Machine-learning estimates, not calculations

{"formula": "Y (0001)/Pd2Si (10−11) (Fe2P type)", "xc": "ML-r²SCAN+rVV10", "remark": "this method has passed no lab check, and failed one on pairs that react", "work of separation [J m⁻²]": 3.31}
{"formula": "Fm-3m Ni(111) on R3m InSe(0001)", "xc": "ML-r²SCAN+rVV10", "remark": "this method failed a lab check: work of separation", "work of separation [J m⁻²]": 1.08}